| Formula | Symmetry | Functional | Result |
|---|---|---|---|
| FeRhO3 | R-3 | ML-r²SCAN+U and HSE06 | electronic dielectric constant 7.65 |
| La2MoN4 | No. 70 | ML-HSE06 | electronic dielectric constant 6.41 |
| Sr2BiGa3S8 | No. 12 | ML-r²SCAN | electronic dielectric constant 5.75 |
| Mn(SThN)2 | No. 12 | ML-r²SCAN+rVV10 and HSE06 | electronic dielectric constant 7.03 |
| KNaPrTaO5 | No. 129 | ML-HSE06 | electronic dielectric constant 3.14 |
| LiLa3SnS7 | No. 173 | ML-HSE06 | electronic dielectric constant 6.05 |
| In3PTe3 | No. 31 | ML-r²SCAN | high-frequency dielectric constant ε_∞ (r2SCAN) 9.9 |
| Sc6Mn2SiO11 | P1 | ML-HSE06 | electronic dielectric constant 4.83 |
| TlNa2TaS4 | No. 40 | ML-r²SCAN | high-frequency dielectric constant ε_∞ (r2SCAN) 4.42 |
| RbCuHfSeS2 | Cmcm | ML-r²SCAN | high-frequency dielectric constant ε_∞ (r2SCAN) 6.68 |
| Rb2NbVAg4S8 | No. 70 | ML-HSE06 | electronic dielectric constant 4.72 |
| Ga5Bi2IrSe5S6 | No. 111 | ML-r²SCAN | high-frequency dielectric constant ε_∞ (r2SCAN) 8.2 |